Estimated by a model fitted to DFT

Compound & Theory & Remark & Work of separation [J/m²] \\
\hline
Pd7Se4 (010) with a hexagonal Co (0001) overlayer & ML-predicted r2SCAN+rVV10 & - & 2.66 \\
R-3m LiPb(11-20) on P-6m2 LiPd(10-11) & ML-predicted r2SCAN+rVV10 & - & 1.59 \\
K2Se3 (100) with an Au (111) overlayer & ML-predicted r2SCAN+rVV10 & this method failed a lab check: work of separation & 0.84 \\
Fm-3m Li2Te(111) on Fm-3m NaBr(110) & ML-predicted r2SCAN+rVV10 & - & 0.32 \\
Pt3Ge2 (100) with a Hf5Ge3 (0001) overlayer & ML-predicted r2SCAN+rVV10 & - & 4.43 \\
monoclinic MoO2 (10-1) with a FeRh (110) overlayer & ML-predicted r2SCAN+rVV10 & - & 2.01 \\
ZnAl2O4 (100) with a CaP (10-10) overlayer & ML-predicted r2SCAN+rVV10 & - & 1.89 \\
La3TaO7 (100) with a Cs2S3 (010) overlayer & ML-predicted r2SCAN+rVV10 & - & 0.96 \\
RbPrSe2 (10-14) with a MgCu2 (111) overlayer & ML-predicted r2SCAN+rVV10 & this method failed a lab check: work of separation & 1.02 \\
VRh3 (100) with a Bi4Se3 (0001) overlayer & ML-predicted r2SCAN+rVV10 & - & 2.75 \\
Bi2Al4O9 (100) with a BaMoO3 (110) overlayer & ML-predicted r2SCAN+rVV10 & this method failed a lab check: work of separation & 1.25 \\
CaWO4 (112) with a LiGa (111) overlayer & ML-predicted r2SCAN+rVV10 & this method failed a lab check: work of separation & 0.8 \\
Ti5Te4 (100) with a Pd2B (101) overlayer & ML-predicted r2SCAN+rVV10 & - & 1.15 \\
BaSe3 (100) with a Bi2Ir2O7 (111) overlayer & ML-predicted r2SCAN+rVV10 & this method failed a lab check: work of separation & 1.07 \\
La (111)/HfSi (111) interface & ML-predicted r2SCAN+rVV10 & this method has passed no lab check, and failed one on pairs that react & 2.52 \\
KCl (110) with a GaS (0001) overlayer & ML-predicted r2SCAN+rVV10 & - & 0.21 \\